Machine-learning estimates, not calculations

Task: estimate the ML-r²SCAN+rVV10 result for Tl(0001) on Si-ended W5Si3(110) (W5Si3 structure) (remark: this method has passed no lab check, and failed one on pairs that react).
Answer: interfacial work of separation 1.17 J m-2

Task: estimate the ML-r²SCAN+rVV10 result for the trigonal HfS2(0001)/high-temperature BaGeO3(001) interface.
Answer: interfacial work of separation 0.29 J m-2

Task: estimate the ML-r²SCAN+rVV10 result for the cubic Pd3Sn(100)/cubic BaO(100) interface (remark: this method failed a lab check: work of separation).
Answer: interfacial work of separation 1.15 J m-2

Q: What does ML-r²SCAN+rVV10 give for the body-centered cubic Li(110)/monoclinic CoGe(001) interface?
A: The interfacial work of separation is 2.43 J m-2.

Task: estimate the ML-r²SCAN+rVV10 result for P6222 TaGe2(10-10) on Pm-3n Nb3Pt(100).
Answer: interfacial work of separation 4.44 J m-2

Task: estimate the ML-r²SCAN+rVV10 result for R-3m Bi2Te3(0001) on P4/mmm TlAlF4(001).
Answer: interfacial work of separation 0.2 J m-2

Q: What does ML-r²SCAN+rVV10 give for the hexagonal AlB2(10-12)/B3 AlSb(110) interface (remark: this method failed a lab check: work of separation)?
A: The interfacial work of separation is 1.41 J m-2.

Q: What does ML-r²SCAN+rVV10 give for the cubic ScAl3(110)/orthorhombic CuTe(001) interface?
A: The interfacial work of separation is 1.08 J m-2.